Approximate values from a learned model for materials that may not exist (not simulated directly).

When an antimony vacancy in rhombohedral Cs₂Li₇Sb₃ [No. 160] is calculated with ML-DD-RSH-CAM (remark: further charges may be stable), the ε(+/0) − E_v is 1.55 eV.